Neural-network predictions for possibly hypothetical materials (not first-principles results)

We ran ML-r2SCAN+rVV10 with HSE06 band edges on an Al₃Sc (111)/LaScO₃ (001) (orthorhombic perovskite structure) stack and found that its n-type Schottky barrier is 1.80 eV. When a CuAu (101)/Li₂SiO₃ (100) (lithium metasilicate structure) stack is calculated with ML-r2SCAN+rVV10 with HSE06 band edges, the n-type Schottky barrier is 3.85 eV. We ran ML-r2SCAN+rVV10 with HSE06 band edges on Ag(001) on Si2N2O(110) (sinoite structure) and found that its n-type Schottky barrier is 4.24 eV. We ran ML-r2SCAN+rVV10 with HSE06 band edges on a Ni (001)/AlF₃ (011̄2) (rhombohedral trifluoride structure) stack and found that its n-type Schottky barrier is 2.29 eV. When a V (110)/LaAlO₃ (101̄0) (rhombohedral perovskite structure) stack is calculated with ML-r2SCAN+rVV10 with HSE06 band edges, the n-type Schottky barrier is 1.37 eV. We ran ML-r2SCAN+rVV10 with HSE06 band edges on an In (101)/LaInO₃ (100) (orthorhombic perovskite structure) stack and found that its n-type Schottky barrier is 1.23 eV. When a Cu₃Au (111)/Y₂O₃ (110) (bixbyite structure) stack is calculated with ML-r2SCAN+rVV10 with HSE06 band edges, the n-type Schottky barrier is 2.62 eV. When a Ce (111)/AlN (101̄0) (wurtzite structure) stack is calculated with ML-r2SCAN+rVV10 with HSE06 band edges, the n-type Schottky barrier is 2.45 eV. When an Ag (001)/CaTiO₃ (001) (orthorhombic perovskite structure) stack is calculated with ML-r2SCAN+rVV10 with HSE06 band edges, the n-type Schottky barrier is 0.31 eV. We ran ML-r2SCAN+rVV10 with HSE06 band edges on a Co (0001)/LaInO₃ (100) (orthorhombic perovskite structure) stack and found that its n-type Schottky barrier is 1.37 eV. When Al(111) on BaO(001) (rock salt structure) is calculated with ML-r2SCAN+rVV10 with HSE06 band edges, the n-type Schottky barrier is 0.36 eV. When a CuZn (110)/Sn-terminated SrSnO₃ (010) (orthorhombic perovskite structure) stack is calculated with ML-r2SCAN+rVV10 with HSE06 band edges, the n-type Schottky barrier is 0.90 eV. We ran ML-r2SCAN+rVV10 with HSE06 band edges on a W (110)/GeO₂ (101) (rutile structure) stack and found that its n-type Schottky barrier is 0.50 eV. We ran ML-r2SCAN+rVV10 with HSE06 band edges on a W (110)/PbO (001) (litharge structure) stack and found that its n-type Schottky barrier is 0.64 eV. When a Zn (0001)/TiO₂ (001) (anatase structure) stack is calculated with ML-r2SCAN+rVV10 with HSE06 band edges, the n-type Schottky barrier is 0.09 eV. We ran ML-r2SCAN+rVV10 with HSE06 band edges on Ca(111) on SrO(001) (rock salt structure) and found that its n-type Schottky barrier is 0.74 eV. When a Pt₃Sn (111)/Si₂N₂O (110) (sinoite structure) stack is calculated with ML-r2SCAN+rVV10 with HSE06 band edges, the n-type Schottky barrier is 4.69 eV. We ran ML-r2SCAN+rVV10 with HSE06 band edges on a TiAl (101)/SnO₂ (101) (rutile structure) stack and found that its n-type Schottky barrier is -0.37 eV. We ran ML-r2SCAN+rVV10 with HSE06 band edges on a Bi (0001)/NaTaO₃ (010) (orthorhombic perovskite structure) stack and found that its n-type Schottky barrier is 1.12 eV. We ran ML-r2SCAN+rVV10 with HSE06 band edges on a CoAl (110)/CdF₂ (110) (fluorite structure) stack and found that its n-type Schottky barrier is 0.09 eV. We ran ML-r2SCAN+rVV10 with HSE06 band edges on a Cr (110)/NaCl (110) (rock salt structure) stack and found that its n-type Schottky barrier is 1.68 eV. We ran ML-r2SCAN+rVV10 with HSE06 band edges on a RuAl (110)/MgWO₄ (1̄11) (wolframite structure) stack and found that its n-type Schottky barrier is 0.91 eV. We ran ML-r2SCAN+rVV10 with HSE06 band edges on Pt3Sn(111) on ZrO2(210) (polar orthorhombic hafnia structure) and found that its n-type Schottky barrier is 2.63 eV. When a Pb (001)/Y₂O₃ (110) (bixbyite structure) stack is calculated with ML-r2SCAN+rVV10 with HSE06 band edges, the n-type Schottky barrier is 2.40 eV.